README: all listed values are machine-learned estimates of what the stated method would give and should not be cited as calculations or measurements. Some random noise has been added.

Here the segregation energy for an interstitial Au atom at the interface that Si (001) forms with Sb (remark: an idealized interface) is given by surrogate r2SCAN as about -2.26 eV.
In this work, the binding energy (positive if they attract) (between neutral defects) for the complex formed by the Li interstitial and the Ti interstitial (Li_i–Ti_i) in silicon at the surrogate HSE06 level is 0.7 eV.
Within the surrogate HSE06 approximation, the binding energy of the complex (positive = bound) for neutral defects for an antimony–tungsten defect pair (Sb$_{\mathrm{O}}$–W$_{\mathrm{i}}$) in tetragonal germanium(IV) oxide takes the value 0.9 eV.
Density functional theory with surrogate HSE06 puts the trapping energy (energy released when the neutral cluster binds one more neutral interstitial) for the complex formed when one C atom in an interstitial position joins a complex of one vacancy and three Si on adjoining lattice sites in diamond-cubic Ge (Fd-3m) at 5.5 eV.
For a nearest-neighbor Zn_i–Nb_i pair in zinc blende GeSi (an ordered alloy), the binding energy (positive if they attract) (between neutral defects) expected from surrogate HSE06 is 0.5 eV.
Checked the surrogate r2SCAN segregation energy (best interface site versus semiconductor bulk, negative values favour pile-up) for the Mo_i defect at the plane of contact between Tm (hcp) and SiGe (110) (remark: an idealized interface) and got about -2.46 eV.
For Pd_Si-Pd_Si in zinc-blende SiGe (ordered alloy phase), the surrogate HSE06 binding energy (positive if they attract) (between neutral defects) is 0.80 eV.
The short answer is that the surrogate HSE06 E$_{bind}$ for neutral defects (energy released on pairing) for a N–P defect pair (N$_\text{i}$–P$_\text{Ge}$) in zinc-blende SiGe (ordered mixed crystal) is about 1.8 eV.
If you need the interfacial segregation energy (energy at the preferred interface site, taking the semiconductor interior as zero) for an interface between Sb and SiGe (001) containing B at an interstitial site (remark: an idealized interface), surrogate r2SCAN gives about -3.4 eV.
The association energy for neutral defects (isolated defects minus complex) obtained with surrogate HSE06 for interstitial nickel adjacent to niobium at a substitutional site (Ni_i–Nb_Si) in elemental silicon is 1.0 eV.
The entry for Al on Hf's site next to Te on O's site in monoclinic HfO2 (P21/c) records the surrogate HSE06 Eb (positive if bound) for neutral defects as 2.3 eV.
The surrogate HSE06 number for the total binding energy (fully separated minus clustered, neutral charge states throughout) of the dopant-decorated vacancy ZnTe2V in diamond-cubic Ge is 6.1 eV.
In this work, the separation energy per unit area (after relaxation, impurity kept on the side that minimizes the energy) for an interface holding 8.0 atoms of Cl per square nanometre between CuAu (101) and rock salt-structured NaF (001) (remark: not checked against measurements) at the surrogate r2SCAN level is 0.14 J/m².
The value we adopt for the surrogate HSE06 complex binding energy for neutral pair from neutral constituents (isolated defects minus complex) of Zr at an interstitial site paired with Cu substituting for B in h-BN (P63/mmc) is 6.98 eV.
Based on surrogate HSE06, the pair binding energy (positive = bound) for neutral defects for the As–In complex (As_Ge–In_Ge) in α-germanium is estimated at about 1.5 eV.
